Predictions of a model fitted to DFT (not first-principles results):

[ML-r2SCAN+rVV10] amorphous AlZrOxNy (Al:Zr = 82:18, O:N = 40:60) (remark: a learned potential made the glass): formation energy = -2.11 eV per atom
[ML-r2SCAN+rVV10] amorphous Si59Ti27Ca14 oxide (remark: a learned potential made the glass): formation energy = -3.11 eV per atom
[ML-r2SCAN+rVV10] amorphous Hf58Ta26Si16 oxide (remark: a learned potential made the glass): formation energy = -3.39 eV per atom
[ML-r2SCAN+rVV10] amorphous K0.37B0.28Si0.2P0.15O1.38 (remark: a learned potential made the glass): formation energy = -2.56 eV per atom
[ML-r2SCAN+rVV10] amorphous La0.68Hf0.23Ta0.09O1.705 (remark: a learned potential made the glass): formation energy = -3.69 eV per atom
[ML-r2SCAN+rVV10] amorphous Sn0.72B0.28O1.86 (remark: a learned potential made the glass): formation energy = -1.88 eV per atom
[ML-r2SCAN+rVV10] amorphous Ti0.4In0.34Si0.15Nb0.11O1.885 (remark: a learned potential made the glass): formation energy = -2.77 eV per atom
[ML-r2SCAN+rVV10] amorphous In0.52Te0.37S0.11 (remark: a learned potential made the glass): formation energy = -0.28 eV per atom
[ML-r²SCAN] amorphous Ni37Fe33Ta15Hf15 (remark: a learned potential made the glass): formation energy = -0.06 eV per atom
[ML-r2SCAN+rVV10] amorphous Mg0.44Na0.34Ge0.22O1.05 (remark: a learned potential made the glass): formation energy = -2.33 eV per atom
[ML-r2SCAN+rVV10] amorphous P0.54Hf0.39Si0.07O2.27 (remark: a learned potential made the glass): formation energy = -2.94 eV per atom
[ML-r²SCAN] amorphous Co0.61Al0.21Ge0.18 (remark: a learned potential made the glass): formation energy = -0.08 eV per atom